Machine-learning estimates, not calculations

Formula & Theory & Remark & W$_{sep}$ [J/m²] \\
\hline
monazite NdPO$_{4}$(010) with a B2 TiTc(110) overlayer & ML-r²SCAN+rVV10 & this method failed a lab check: work of separation & 1.4 \\
orthorhombic Sr$_{3}$As$_{4}$(110) with a tetragonal InGaP$_{2}$(100) [zincblende (110)] overlayer & ML-r²SCAN+rVV10 & - & 0.9 \\
P63/mmc CuS(0001) on P4/mmm MnGa(001) & ML-r²SCAN+rVV10 & - & 3.3 \\
tetragonal Ta$_{2}$B(101) with a B2 HoMg(100) overlayer & ML-r²SCAN+rVV10 & - & 3.4 \\
Cmcm LaRh(001) on Pm-3m Ti3AlC(111) & ML-r²SCAN+rVV10 & - & 2.9 \\
cubic HfO$_{2}$(111) with a rhombohedral CrBr$_{3}$(0001) overlayer & ML-r²SCAN+rVV10 & - & 0.3 \\
orthorhombic YSi(010) with a fluorite-type NiSi$_{2}$(110) overlayer & ML-r²SCAN+rVV10 & - & 2.1 \\
Fm-3m InTe(100) on Im-3m Li(110) & ML-r²SCAN+rVV10 & - & 1.4 \\
cubic SrPd$_{2}$(100) with a hexagonal Ru(10$\bar{1}$0) overlayer & ML-r²SCAN+rVV10 & - & 3.2 \\
cubic PbTe(111) with a rhombohedral Al$_{2}$O$_{3}$(0001) overlayer & ML-r²SCAN+rVV10 & - & 0.9 \\
fcc Cu(100) with a tetragonal TaTe$_{4}$(110) overlayer & ML-r²SCAN+rVV10 & - & 1.4 \\
orthorhombic ZrPtGe(001) with a C15 LuIr$_{2}$(111) overlayer & ML-r²SCAN+rVV10 & - & 3.9 \\
wolframite InNbO$_{4}$(110) with a β-BaCu$_{4}$S$_{3}$(010) overlayer & ML-r²SCAN+rVV10 & - & 1 \\
cubic PbSe(110) with a wolframite InNbO$_{4}$(110) overlayer & ML-r²SCAN+rVV10 & - & 0.7 \\
monoclinic Cu$_{2}$SiSe$_{3}$(010) with a cubic CoSi$_{2}$(111) overlayer & ML-r²SCAN+rVV10 & this method failed a lab check: work of separation & 1.2 \\
ilmenite-type CaSnO$_{3}$(0001) with a monoclinic MoO$_{2}$(010) overlayer & ML-r²SCAN+rVV10 & this method failed a lab check: work of separation & 0.9 \\
TiO$_{2}$(101) [I4$_{1}$/amd] with a fcc Co(100) overlayer & ML-r²SCAN+rVV10 & this method failed a lab check: work of separation & 1.5 \\
Ta(110) on GeO2(101) (rutile structure) & ML-r²SCAN+rVV10 & this method failed a lab check: a work of adhesion's change between two substrates & 5 \\
P63/mmc NbSe2(0001) on Fm-3m TbAs(100) & ML-r²SCAN+rVV10 & - & 0.8 \\
P-421c Pd4S(001) on R-3m GeSb2Te4(0001) & ML-r²SCAN+rVV10 & this method failed a lab check: work of separation & 1.8 \\
cubic YZn(100) with a fcc Au(111) overlayer & ML-r²SCAN+rVV10 & - & 3.5 \\
tetragonal CoPt(001) with an orthorhombic Cu$_{3}$Ge(001) overlayer & ML-r²SCAN+rVV10 & - & 3.7 \\
orthorhombic PdGe(101) with a β-Mo$_{2}$N(101) overlayer & ML-r²SCAN+rVV10 & - & 3.9 \\
monoclinic InTaO$_{4}$(110) with an orthorhombic YGe(010) overlayer & ML-r²SCAN+rVV10 & this method failed a lab check: work of separation & 2.5 \\
orthorhombic BaTiO$_{3}$(010) with a cubic Mo$_{3}$Ga(110) overlayer & ML-r²SCAN+rVV10 & this method failed a lab check: work of separation & 2 \\
R-3c LaCuO3(10-14) on Pm-3m MgAu(110) & ML-r²SCAN+rVV10 & - & 2.7 \\
fcc Al(100) with a hcp Tl(10$\bar{1}$0) overlayer & ML-r²SCAN+rVV10 & - & 1.1 \\
P-3m1 Ti2O(0001) on Cmcm V2B3(010) & ML-r²SCAN+rVV10 & - & 5 \\
tetragonal MgH$_{2}$(110) with a monoclinic Ga$_{4}$GeO$_{8}$(001) overlayer & ML-r²SCAN+rVV10 & - & 2 \\
B2 HoMg(100) with a cubic Nb$_{3}$Sn(111) overlayer & ML-r²SCAN+rVV10 & - & 2.9 \\
thortveitite-type In$_{2}$Si$_{2}$O$_{7}$(010) with a rhombohedral PdCoO$_{2}$(0001) overlayer & ML-r²SCAN+rVV10 & this method failed a lab check: work of separation & 2.4 \\
P-3m1 Pr2O2Se(01-11) on P4/nmm SrTiN2(001) & ML-r²SCAN+rVV10 & - & 0.9 \\